Q: What does ML-r2SCAN+rVV10 give for Cu3S (Pmm2)?
A: The plasma frequency ωp is 4.11 eV.

Task: estimate the ML-r2SCAN result for monoclinic ordered TiGe0.5Si1.5 (C2).
Answer: average linear thermal expansion coefficient at room temperature 10.2 ppm/°C